Approximate values: calculated results with some random noise added.

For a substitutional carbon impurity at the nitrogen site complexed with a substitutional silicon impurity at the aluminum site in AlN, the complex binding energy (isolated defects minus complex) for neutral defects expected from approximate HSE06 is about 5.36 eV.
The entry for HfSe3/MoS2 bilayer (remark: this method failed a lab check: barrier for holes) records the approximate r2SCAN+rVV10 with HSE06 band edges VBO (bottom layer relative to the top layer) as -1.4 eV.
The approximate PBE0 prediction for the complex binding energy (isolated defects minus complex) for Ti_In^+ + O_i^2- → (Ti_In–O_i)^- of Ti on In's site next to interstitial O in bixbyite In2O3 (Ia-3) is about 1.42 eV.
The value we adopt for the approximate r2SCAN strongest segregation energy of Co with K in solid solution (400 K) is about -2.7 eV.
With approximate HSE06, the complex binding energy (isolated defects minus complex) for EF at the VBM for a hydrogen interstitial complexed with a nitrogen interstitial in Si is 1.47 eV.
In the approximate HSE06 description of Zn in place of Al or Ga at the interface of AlAs on GaAs(001) (1.56×10¹⁴ per cm²), the impurity segregation energy (interface minus bulk AlAs) is -0.26 eV.
Within approximate HSE06+SOC, the VBO (first layer relative to the second layer) for Al0.5Ga0.5P0.8125Sb0.1875/GaAs, coherently strained to (110)-oriented GaAs comes to about -0.3 eV.
Modelling Al on Hf's site next to Lu on Hf's site in monoclinic HfO2 (P21/c) (remark: the host may rearrange around Al_Hf–Lu_Hf(0)) with approximate r2SCAN, one finds that the transition level ε(2-/0) measured from the VBM is -0.3 eV.
According to approximate r2SCAN+rVV10 with HSE06 band edges, the CBO (top layer relative to the bottom layer) for PbI2/BiTeCl bilayer equals 1.45 eV.
In approximate r2SCAN, the CBO (InAs relative to GaSb) associated with the InAs/GaSb(001) heterojunction is -0.81 eV.
The entry for In0.625Al0.375P/In0.25Al0.75P, coherently strained to (001)-oriented GaAs records the approximate HSE06+SOC VBO (first layer relative to the second layer) as 0.13 eV.
The transition level ε(2-/0) measured down from the CBM for Mg on Al's site next to interstitial Cu in alpha-Al2O3 (R-3c) (remark: the host may rearrange around Mg_Al–Cu_i(-2); Mg_Al–Cu_i can rearrange into a lower defect), according to approximate HSE06, is 0.6 eV.
For reference, the approximate r2SCAN with HSE06 band edges n-type SBH for the diamond(111)/Gd interface (remark: this method failed its lab check; 4f levels left out) is 4.13 eV.
The energy at the substitutional site in the sixth Si atomic layer relative to the main interface site that approximate r2SCAN assigns to nitrogen substituted for germanium or silicon at the interface of Si0.5Ge0.5 grown on Si(001) (1.69 x 10^14 cm^-2) (remark: another sort of site lies lower; the alloy is an ordered stand-in) is 0.1 eV.
